Properties predicted by machine learning for materials that may not exist:

With ML-r²SCAN, we obtain for Sr2La2O5 in #62 a r2SCAN-BTE orientationally averaged lattice thermal conductivity at 300 K in the isotopically pure limit of 2.0 W/m·K.